Estimated by a model fitted to DFT

LaAlO₃(01-12) [R-3c]/BaMoO₄(001) [I4₁/a] by ML-estimated r2SCAN+rVV10 => work of separation 1 J/m²
Fm-3m K2Pt(111) on F-43m YNiBi(100) by ML-estimated r2SCAN+rVV10 => work of separation 1 J/m²
Pnma BaCu2Se2(001) on Pnma TlAgTe(001) by ML-estimated r2SCAN+rVV10 => work of separation 0.9 J/m²
Pm-3m Ba3SnO(100) on Im-3m Fe(100) by ML-estimated r2SCAN+rVV10 => work of separation 1.7 J/m²